Estimated by a model fitted to DFT

We ran ML-predicted r²SCAN+rVV10 on antifluorite diiridium phosphide (110)/Heusler Co$_2$FeGa (100) and found that its separation work is 4.3 J m⁻².
When α-MoGe$_2$ (001)/orthorhombic Nb$_5$B$_6$ (010) is calculated with ML-predicted r²SCAN+rVV10, the separation work is 4.5 J m⁻².
We ran ML-predicted r²SCAN+rVV10 on P63/mmc Cr2AlC(0001) on R-3c InF3(0001) (remark: this method failed a lab check: work of separation) and found that its separation work is 2.5 J m⁻².
We ran ML-predicted r²SCAN+rVV10 on Pm-3m ThRh3(111) on Fm-3m TbAs(100) and found that its separation work is 2.5 J m⁻².
When Fm-3m Pt(110) on P21/m ZrSe3(001) is calculated with ML-predicted r²SCAN+rVV10 (remark: this method failed a lab check: work of separation), the separation work is 1.8 J m⁻².
When orthorhombic Ir$_2$Si (001)/orthorhombic barium titanate (100) is calculated with ML-predicted r²SCAN+rVV10 (remark: this method failed a lab check: work of separation), the separation work is 1.6 J m⁻².
We ran ML-predicted r²SCAN+rVV10 on P4/mmm FePd(101) on Aea2 Si2CN4(100) (remark: this method failed a lab check: work of separation) and found that its separation work is 1.5 J m⁻².
We ran ML-predicted r²SCAN+rVV10 on WC-type zirconium monotelluride (10-11)/hexagonal cadmium selenide (10-10) (remark: this method failed a lab check: work of separation) and found that its separation work is 1.4 J m⁻².
We ran ML-predicted r²SCAN+rVV10 on the titanium dioxide (110) (rutile type)/bismuth (0001) interface (remark: this method failed a lab check: a work of adhesion's change between two substrates) and found that its ideal work of separation (W$_{sep}$) is 0.5 J m⁻².
When cubic ruthenium aluminide (110)/rhombohedral bismuth selenide (0001) is calculated with ML-predicted r²SCAN+rVV10 (remark: this method failed a lab check: work of separation), the separation work is 1.2 J m⁻².
When cubic LuMg (100)/orthorhombic silicon diselenide (010) is calculated with ML-predicted r²SCAN+rVV10 (remark: this method failed a lab check: work of separation), the separation work is 2.8 J m⁻².
When cubic rhodium silicide (100)/hexagonal dihafnium sulfide (10-12) is calculated with ML-predicted r²SCAN+rVV10, the separation work is 3.4 J m⁻².